Machine-learning estimates, not calculations

Compound	Method	Remark	Result
Pm-3m CsPbBr3(110) on Fm-3m SnF3(110)	ML-r2SCAN+rVV10	-	interface separation energy 0.37 J/m²
CoPt(001) with a Pd7Se4(010) overlayer	ML-r2SCAN+rVV10	-	interface separation energy 3.26 J/m²
P63/mmc Hf(0001) on Cc Ga2S3(010)	ML-r2SCAN+rVV10	this method failed a lab check: work of separation	interface separation energy 2.47 J/m²
cubic carbon(111) with a TaRu(110) overlayer	ML-r2SCAN+rVV10	this method failed a lab check: work of separation	interface separation energy 6.1 J/m²
PrMg2(111) with a LaMg2(111) overlayer	ML-r2SCAN+rVV10	-	interface separation energy 1.9 J/m²
Pnma YAlO3(001) on Pnma GdGaO3(001)	ML-r2SCAN+rVV10	-	interface separation energy 3.9 J/m²
P4/mmm NbIr(110) on Pm-3n Nb3Ge(110)	ML-r2SCAN+rVV10	-	interface separation energy 5.05 J/m²
potassium phosphide (10-10) with a hafnium diboride (11-20) overlayer	ML-r2SCAN+rVV10	this method failed a lab check: work of separation	interface separation energy 1.43 J/m²
gallium antimonide (110) with a nickel monoaluminide (110) overlayer	ML-r2SCAN+rVV10	this method failed a lab check: work of separation	interface separation energy 1.4 J/m²
TmMg(100) with an actinium dihydride (110) overlayer	ML-r2SCAN+rVV10	-	interface separation energy 1.57 J/m²
calcium(001)/yttrium phosphate (100) (zircon structure) stack	ML-r2SCAN+rVV10	this method failed a lab check: a work of adhesion's change between two substrates	work of interfacial separation per unit area 0.97 J/m²
scandium trialuminide (100) with a Sr2Nb5O9(001) overlayer	ML-r2SCAN+rVV10	-	interface separation energy 1.86 J/m²
Sn(100) on LaPO4(010) (monazite structure)	ML-r2SCAN+rVV10	this method failed a lab check: a work of adhesion's change between two substrates	work of interfacial separation per unit area 0.37 J/m²
CZTS(100) with a Ta2Se(001) overlayer	ML-r2SCAN+rVV10	this method failed a lab check: work of separation	interface separation energy 0.24 J/m²
scandium vanadate (110) with a tantalum(110) overlayer	ML-r2SCAN+rVV10	this method failed a lab check: work of separation	interface separation energy 2.49 J/m²
Fm-3m ScSb(100) on I-4 ZnIn2Se4(100)	ML-r2SCAN+rVV10	this method failed a lab check: work of separation	interface separation energy 0.45 J/m²